Surrogate-model predictions

Se on O's site next to Ta on Hf's site in monoclinic HfO2 [P21/c] was studied in surrogate HSE (remark: shallow levels aren't counted), where its donor level (+/0) above E_v equals 4.38 eV.

P_O–K_i in quartz (SiO2) [P3221, No. 154] was studied in ML-estimated HSE (remark: shallow levels aren't counted), where its transition level (0/2-) above E_v equals 7.29 eV.

Fe_Al–Mn_i in wurtzite AlN [P63mc, No. 186] was studied in ML-predicted HSE (remark: shallow levels aren't counted), where its donor level (+/0) above E_v equals 2.83 eV.

Al on a lattice site adjacent to interstitial vanadium in diamond cubic Si was studied in ML-HSE (remark: shallow levels aren't counted), where its donor level (+/0) above E_v equals 0.88 eV.

Within estimated HSE, Al_C–O_i in 4H-SiC (remark: shallow levels aren't counted) is found to have an acceptor level (0/-) above E_v of 2.02 eV.

K_Hf–Re_Hf in ordered Hf0.5Zr0.5O2 [Pc, No. 7] (an ordered alloy) was studied in ML-estimated HSE (remark: shallow levels aren't counted), where its transition level (2+/0) above E_v equals 1.19 eV.

Within ML-estimated HSE, Sc on Ga's site next to interstitial Mn in wurtzite GaN [P63mc] (remark: shallow levels aren't counted) is found to have a double donor level (2+/+) above E_v of 1.63 eV.

Within ML-estimated HSE, As_O–Lu_Si in ZrSiO4 [I41/amd, No. 141] (remark: shallow levels aren't counted) is found to have a transition level (5+/4+) above E_v of 0.45 eV.

Within ML-estimated HSE, Sn on Al's site next to Y on Al's site in alpha-Al2O3 [R-3c] (remark: shallow levels aren't counted) is found to have a triple acceptor level (2-/3-) above E_v of 8.1 eV.